| Formula | Method | Remark | Result |
|---|---|---|---|
| interface of Al0.375Ga0.625As0.375P0.625 with InxGa1−xP (x = 0.3125), strained to GaAs (110) | ML-HSE06+SOC | this method failed a lab check | valence band offset (first layer relative to the second layer) 0.02 eV |
| interface of β-AlInxGa1−xO3 (x = 0.5) with β-Al1.25In0.25Ga0.5O3, strained to β-Ga2O3 (001) | an ML model of a dielectric-dependent hybrid+SOC | this method failed a lab check | conduction band offset (second layer relative to the first layer) 0.53 eV |